Rough figures, taken from calculations and perturbed at random

Formula	Symmetry	Case	Theory	Remark	Result
polar orthorhombic HfO2	-	1NN complex of interstitial H with F occupying one O site	approximate HSE06	-	binding energy, neutral complex from neutral partners 3.4 eV
β-Ga2O3	C2/m	Sn on Ga's site next to a vacancy of Ga	approximate HSE06	Sn_Ga–v_Ga can rearrange into a lower defect; v_Ga can rearrange into a lower defect	binding energy of the pair in charge state 0 0.36 eV
wurtzite AlN	P63mc	complex of Si at an Al site and a N interstitial	approximate HSE06	the host may rearrange around Si_Al–N_i(-2)	binding energy of the pair in charge state -2 1.65 eV
alpha-Al2O3	-	Zn on Al's site next to Zr on Al's site	approximate HSE06	-	binding energy (positive if they attract) (Zn_Al(-1) + Zr_Al(0) → Zn_Al–Zr_Al(-1)) 0.12 eV